Estimated by a model fitted to DFT

{"formula": "monoclinic HfO2", "case": "single Hf vacancy and one O atom in an interstitial position side by side", "xc": "estimated HSE06", "remark": "shallow levels aren't counted", "transition level above valence band (+1/0) [eV]": 1.06}
{"formula": "wurtzite GaN", "sg": "P63mc", "case": "nearest-neighbour configuration of interstitial Li and the Be_i defect", "xc": "ML-estimated HSE06", "remark": "shallow levels aren't counted", "+3/+1 level, VBM-referenced [eV]": 2.88}
{"formula": "HfZrO4", "sg": "Pc", "case": "Ta_Hf-Mn_i complex, an ordered alloy", "xc": "ML-estimated HSE06", "remark": "shallow levels aren't counted", "E(+2/+1) − E_VBM [eV]": 3.44}
{"formula": "zinc-blende BN", "case": "complex of Ga substituting for B and one Ni atom in an interstitial position at nearest-neighbour separation", "xc": "ML-estimated HSE06", "remark": "shallow levels aren't counted", "energy of the +2/+1 transition above the valence band top [eV]": 0.86}
{"formula": "A-type La2O3", "case": "W_La-H_i pair", "xc": "ML-estimated HSE06", "remark": "shallow levels aren't counted", "position of the -3/-4 level above the VBM [eV]": 5.01}
{"formula": "4H-SiC", "case": "Si atom occupying a C site paired with a Sn atom occupying a C site", "xc": "ML-estimated HSE06", "remark": "shallow levels aren't counted", "transition level above valence band (+1/0) [eV]": 1.18}
{"formula": "α-Al2O3", "case": "Al vacancy beside a C atom occupying an O site", "xc": "ML-HSE06", "remark": "shallow levels aren't counted", "transition level for -3/-4 relative to the VBM [eV]": 5.44}
{"formula": "2H-WS2", "sg": "P63/mmc", "case": "Ga_W-Mn_W complex", "xc": "ML-estimated HSE06", "remark": "shallow levels aren't counted", "ε(0/-1) − E_V [eV]": 0.23}
{"formula": "zinc-blende GaP", "case": "nearest-neighbor pair of Ta replacing a Ga atom and a Sr atom occupying a Ga site", "xc": "surrogate HSE06", "remark": "shallow levels aren't counted", "+1/0 level, VBM-referenced [eV]": 1.19}
{"formula": "bixbyite In2O3", "sg": "Ia-3", "case": "complex of substitutional Ca on the In sublattice and a N atom at an interstitial site", "xc": "ML-predicted HSE06", "remark": "shallow levels aren't counted", "ε(+2/+1) referenced to the valence band edge [eV]": 0.84}
{"formula": "2H-AlN", "case": "single S atom replacing N as a nearest neighbour of Sb substituting for Al", "xc": "surrogate HSE06", "remark": "shallow levels aren't counted", "0/-1 level, VBM-referenced [eV]": 4.8}